Properties predicted by machine learning for materials that may not exist (not calculations)

We ran ML-r2SCAN on Ga1 Ge3 Rh6 Sr1 (R-3) and found that its shear modulus is 65 GPa.
When a SnNb gate on a-ZrO2 is calculated with ML-r2SCAN (remark: a learned potential made the glass; this method failed a lab check), the effective work function is 4.31 eV.
When amorphous Al90Ca5Bi5 oxide is calculated with ML-r²SCAN with HSE06's shift (remark: a learned potential made the glass; this method failed a lab check), the estimated Tauc gap is 4.97 eV.
When Mn5S6 (R-3m) is calculated with ML-HSE06, the estimated band gap is 0.00 eV.
When Ag1 Co2 Li1 O4 (P63/mmc) is calculated with ML-r²SCAN+U, the hole mass is 4.8 m_e.
When the β-Al0.5In0.25Ga1.25O3/β-Ga0.75Al1.25O3 heterojunction on β-Ga2O3(−201) is calculated with an ML model of a dielectric-dependent hybrid+SOC (remark: this method failed a lab check), the hole barrier from the first layer into the second is 0.43 eV.
We ran ML-r²SCAN on a learned potential's paths on oxygen vacancy migration in Be1 Bi2 O4 (Fddd) (ion charge: -2, path: the easiest) and found that its migration barrier is 0.52 eV.
When chromium replacing gallium in Al1 Ga1 O3 (R32) (under the most favorable growth conditions for the defect) is calculated with ML-r²SCAN with HSE06 band edges (remark: further charges may be stable), the formation energy with Fermi level in mid gap is 0.00 eV.
We ran ML-r2SCAN on Pb and Sr on each other's sites in Pb3SrTi4O12 (I4mm) (charge: 0) and found that its energy to exchange two nearby atoms is 0.12 eV.
When a single zinc impurity atom in fcc Ag is calculated with ML-r2SCAN, the heat of solution from its element is -0.06 eV.
We ran ML-r²SCAN+rVV10 on 2L-Ca(OH)2 (remark: this method failed a lab check) and found that its work of separation is 0.461 J/m².
We ran ML-r2SCAN on the arsenic–aluminum anti-site defect pair in Al1 As1 O10 Sc2 Sr3 (Pmmm) (charge: 0) and found that its energy to exchange two nearby atoms is 1.07 eV.